# ML estimates for known or invented materials

Rb4K2CuGe2O8 (P4mm); ML-r²SCAN and HSE06; electronic permittivity: 2.65
Sr3Se2S (Cc); ML-r²SCAN+rVV10; mean lattice thermal conductivity with one isotope of each element at 300 K by the Boltzmann equation in r2SCAN: 2.56 W/(m K)